ML estimates for materials that may not exist (not calculations)

Q: What does ML-r²SCAN give for AuMgRuY in F-43m?
A: The interband part of Im ε(ω) at a photon energy of 1.5 eV is 20.3.

Task: estimate the ML-r²SCAN result for Sr2YGe9 in R-3m.
Answer: interband part of Im ε(ω) at a photon energy of 1.5 eV 32.0

Q: What does ML-r²SCAN give for BaCaSc3Ag3Sn4 in I4/m?
A: The interband part of Im ε(ω) at a photon energy of 1.5 eV is 20.9.

Q: What does ML-r²SCAN give for Co2Ge11Hf3Sc4 in Pca2_1?
A: The interband part of Im ε(ω) at a photon energy of 1.5 eV is 24.5.

Q: What does ML-r²SCAN give for AuMnNi2 in Pmmn?
A: The interband part of Im ε(ω) at a photon energy of 1.5 eV is 25.4.

Task: estimate the ML-r²SCAN result for Cd2Ga12Zn3 in P4/nbm.
Answer: interband part of Im ε(ω) at a photon energy of 1.5 eV 48.9

Task: estimate the ML-r²SCAN result for Au3CaPt2 in P6/mmm.
Answer: interband part of Im ε(ω) at a photon energy of 1.5 eV 19.6

Q: What does ML-r²SCAN give for GaPtSc2Zn2Zr6 in I4mm?
A: The interband part of Im ε(ω) at a photon energy of 1.5 eV is 30.0.

Task: estimate the ML-r²SCAN result for Co2Cu3Ti in P-3m1.
Answer: interband part of Im ε(ω) at a photon energy of 1.5 eV 33.3

Task: estimate the ML-r2SCAN+rVV10 result for ScZrSb2 in I41/amd.
Answer: interband part of Im ε(ω) at a photon energy of 1.5 eV 11.8

Task: estimate the ML-r²SCAN result for Ag6AuRu in Pmm2.
Answer: interband part of Im ε(ω) at a photon energy of 1.5 eV 31.3

Q: What does ML-r²SCAN give for SnV4Se4S4 in F-43m?
A: The interband part of Im ε(ω) at a photon energy of 1.5 eV is 5.93.

Q: What does ML-r²SCAN give for AuIn3PdSc3 in P-6?
A: The interband part of Im ε(ω) at a photon energy of 1.5 eV is 27.1.

Q: What does ML-r²SCAN give for ZrPd2Sn2 in I4/mmm?
A: The interband part of Im ε(ω) at a photon energy of 1.5 eV is 19.7.

Q: What does ML-r²SCAN give for Ca2Ir3Sr in P4/mmm?
A: The interband part of Im ε(ω) at a photon energy of 1.5 eV is 15.5.

Q: What does ML-r²SCAN give for YPd4As2 in R-3m?
A: The interband part of Im ε(ω) at a photon energy of 1.5 eV is 17.0.

Task: estimate the ML-r²SCAN result for CuK3Ru in Pmmn.
Answer: interband part of Im ε(ω) at a photon energy of 1.5 eV 10.7

Q: What does ML-r2SCAN+rVV10 give for BiScTe2 in R-3m?
A: The interband part of Im ε(ω) at a photon energy of 1.5 eV is 7.5.

Task: estimate the ML-r²SCAN result for CaTi4Zn5 in P4/mmm.
Answer: interband part of Im ε(ω) at a photon energy of 1.5 eV 25.1

Task: estimate the ML-r²SCAN result for Ga2Ir6Ti in P222_1.
Answer: interband part of Im ε(ω) at a photon energy of 1.5 eV 34.4

Task: estimate the ML-r²SCAN result for Ca4Y12Co2Ir3 in R-3m.
Answer: interband part of Im ε(ω) at a photon energy of 1.5 eV 18.9

Q: What does ML-r²SCAN give for Cu2La3Pd4 in C2/m?
A: The interband part of Im ε(ω) at a photon energy of 1.5 eV is 17.2.

Q: What does ML-r²SCAN give for AuMnPTi in Pm?
A: The interband part of Im ε(ω) at a photon energy of 1.5 eV is 24.8.

Q: What does ML-r²SCAN give for Ir3NiSi4Y2 in P-4m2?
A: The interband part of Im ε(ω) at a photon energy of 1.5 eV is 23.1.

Q: What does ML-r²SCAN give for InAu4Ti2Al in R-3m?
A: The interband part of Im ε(ω) at a photon energy of 1.5 eV is 23.4.

Task: estimate the ML-r²SCAN result for Zn9Pt2Ga in P4/mmm.
Answer: interband part of Im ε(ω) at a photon energy of 1.5 eV 26.4

Q: What does ML-r²SCAN give for Cu2GaSb2 in Immm?
A: The interband part of Im ε(ω) at a photon energy of 1.5 eV is 32.6.

Task: estimate the ML-r²SCAN result for NiPt3Ti8 in P4/mmm.
Answer: interband part of Im ε(ω) at a photon energy of 1.5 eV 35.0

Task: estimate the ML-r²SCAN result for GaLaTl in Fd-3m.
Answer: interband part of Im ε(ω) at a photon energy of 1.5 eV 27.4

Task: estimate the ML-r²SCAN result for In3Pt4Sc in P4/mmm.
Answer: interband part of Im ε(ω) at a photon energy of 1.5 eV 17.3

Task: estimate the ML-r²SCAN result for AuCaGa2Sn in Imm2.
Answer: interband part of Im ε(ω) at a photon energy of 1.5 eV 26.8

Task: estimate the ML-r²SCAN result for AuHfRuTi3 in P4/mmm.
Answer: interband part of Im ε(ω) at a photon energy of 1.5 eV 32.7